Nb₂O₇V (space group I2₁2₁2₁, no. 24) by ML-r2SCAN+U -> shear modulus 71 GPa
interface of AlP₀.₆₂₅As₀.₃₇₅ with Ga₀.₂₅Al₀.₇₅P grown on GaAs(110) by ML-HSE06 + spin-orbit coupling (remark: this method failed a lab check) -> valence band step from Al₀.₇₅Ga₀.₂₅P to AlAs₀.₃₇₅P₀.₆₂₅ 0.0 eV
amorphous Hf53Pt30Nb17 oxynitride with 29% N by ML-r2SCAN+rVV10 (remark: a learned potential made the glass) -> energy of formation from the elements -2.5 eV per atom
At₄Rb₃Tl (space group R3̄m, no. 166), (112̄3) face by ML-r2SCAN+rVV10 -> surface formation energy 0.2 J/m^2
Ta₂AlC/InAs (110) stack by ML-r2SCAN -> specific interface energy γi 0.6 J/m^2
FO₂Ti₂ (space group R3̄m, no. 166) by ML-r2SCAN -> estimated E_gap 0.0 eV
CuIrO₃ (space group Cmmm, no. 65) by ML-r2SCAN -> unscreened plasma frequency 1.8 eV
AlInP₂ (space group P4̄m2, no. 115), point defect C_P by ML-HSE06 (remark: further charges may be stable) -> (0/-) defect level above the top of the valence band 0.1 eV
Rb2SrMgBi2 (space group Pmc21) by ML-HSE06 -> estimated E_gap 0.6 eV
F4̄3m BN (110)/P4̄m2 AlInAs₂ (100) [zincblende (110)] heterojunction by ML-r2SCAN+rVV10 with HSE06 band edges -> valence band step from AlInAs₂ to BN -2.4 eV
Ag₂B₃Mg₁₄Pd₂₈ (space group P6₃mc, no. 186) by ML-HSE06 -> estimated E_gap 0.0 eV
amorphous Si76Mg13Ti11 oxide by ML-HSE06 (remark: a learned potential made the glass) -> estimated band gap including tail states 4.5 eV
P6̄m2 GaSe (0001) on top of F4̄3m SiGe (110) by ML-r2SCAN+rVV10 (remark: this method failed a lab check) -> work of separation 0.2 J/m^2
amorphous B0.6Hf0.4O1.46N0.16 on monolayer WS2 by ML-r2SCAN with hybrid band edges (remark: a learned potential made the glass; this method failed a lab check) -> conduction band step from WS₂ to B₀.₆Hf₀.₄O₁.₄₆N₀.₁₆ 2.1 eV
a-ZrO₂ with a ZrY metal gate by ML-r2SCAN (remark: a learned potential made the glass; this method failed a lab check) -> effective work function 3.6 eV
amorphous Ti₀.₇₂Ta₀.₂Bi₀.₀₈O₂.₀₆ by ML-r2SCAN+rVV10 (remark: a learned potential made the glass) -> energy of formation from the elements -3.1 eV per atom